Machine-learning estimates, not calculations

Q: What does surrogate r2SCAN+rVV10 give for Zr3Si(100) (P42/n) on top of WO3(001) (P4/nmm) (remark: this method failed a lab check: work of separation)?
A: The ideal work of separation (W_sep) is 4 J/m^2.

Task: estimate the surrogate r2SCAN+rVV10 result for Nb4N5(001) (I4/m) on top of K2PdCl4(001) (P4/mmm) (remark: this method failed a lab check: work of separation).
Answer: ideal work of separation (W_sep) 1 J/m^2

Task: estimate the surrogate r2SCAN+rVV10 result for P63/mmc Zr3Al3C5(0001) on P63/mmc Mg(0001).
Answer: ideal work of separation (W_sep) 1.6 J/m^2

Task: estimate the surrogate r2SCAN+rVV10 result for YbIn(100) (Pm-3m) on top of Mo(100) (Im-3m).
Answer: ideal work of separation (W_sep) 3.4 J/m^2

Task: estimate the surrogate r2SCAN+rVV10 result for Pm-3m SrHg(111) on Pm-3m TbMg(111).
Answer: ideal work of separation (W_sep) 2.3 J/m^2

Q: What does surrogate r2SCAN+rVV10 give for Ru(10-11) (P63/mmc) on top of LiO(0001) (P63/mmc) (remark: this method failed a lab check: work of separation)?
A: The ideal work of separation (W_sep) is 1 J/m^2.

Task: estimate the surrogate r2SCAN+rVV10 result for Hf(0001) in contact with Ti2N(101) (anti-rutile structure) (remark: this method has passed no lab check, and failed one on pairs that react).
Answer: separation work 3.8 J/m^2

Q: What does surrogate r2SCAN+rVV10 give for Ho(10-10) (P63/mmc) on top of CaBr2(010) (Pnnm) (remark: this method failed a lab check: work of separation)?
A: The ideal work of separation (W_sep) is 0.6 J/m^2.

Q: What does surrogate r2SCAN+rVV10 give for La4Ti3O12(10-14) (R-3) on top of SrWO4(001) (I41/a)?
A: The ideal work of separation (W_sep) is 1 J/m^2.

Q: What does surrogate r2SCAN+rVV10 give for Tl(0001) in contact with NbN(001) (rock salt structure) (remark: this method has passed no lab check, and failed one on pairs that react)?
A: The separation work is 1 J/m^2.

Task: estimate the surrogate r2SCAN+rVV10 result for Na(110) (Im-3m) on top of LuNbO4(010) (C2/c) (remark: this method failed a lab check: work of separation).
Answer: ideal work of separation (W_sep) 0.7 J/m^2

Task: estimate the surrogate r2SCAN+rVV10 result for La(0001) (P63/mmc) on top of RbBr(110) (Fm-3m) (remark: this method failed a lab check: work of separation).
Answer: ideal work of separation (W_sep) 0.5 J/m^2